Estimates for ideal, clean interfaces

formula, functional, remark, work of separation [J/m²]
Fm-3m Pd(100) on a R-3m CuCrO2(11-20) substrate, ML-predicted r²SCAN+rVV10, this method failed a lab check: work of separation, 1.9
SrMoO3(110) (cubic perovskite structure)/Ir(001) interface, ML-predicted r²SCAN+rVV10, "this method has passed no lab check, and failed one on pairs that react", 2.9
R-3m RbLuO2(10-14) on an I4/mcm KInTe2(100) substrate, ML-predicted r²SCAN+rVV10, -, 0.3
Pmn2_1 WTe2(001) on a Pm-3m LaSn3(110) substrate, ML-predicted r²SCAN+rVV10, -, 0.7
Fm-3m Cu(110) on Pa-3 PtAs2(110), ML-predicted r²SCAN+rVV10, this method failed a lab check: work of separation, 2.5
Im-3m Na(100) on a P4/mbm Mo3B2(110) substrate, ML-predicted r²SCAN+rVV10, -, 1.7
Pnma IrGe(011) on a Pnma PdSi(011) substrate, ML-predicted r²SCAN+rVV10, -, 3.6
Ce(001) on BaO-ended BaTiO3(001) (cubic perovskite structure), ML-predicted r²SCAN+rVV10, this method failed a lab check: a work of adhesion's change between two substrates, 1.1
C2/m Ni3Sn4(001) on Fd-3m ScNi2(111), ML-predicted r²SCAN+rVV10, -, 3
P6_3/mmc Lu(10-10) on a Fm-3m NiO(100) substrate, ML-predicted r²SCAN+rVV10, this method failed a lab check: work of separation, 1.4
Fm-3m Th(110) on a P6_3/mmc NbSe2(0001) substrate, ML-predicted r²SCAN+rVV10, -, 2.2
P6_3/mmc Ho(0001) on a Pm-3m CuAu3(111) substrate, ML-predicted r²SCAN+rVV10, -, 3.4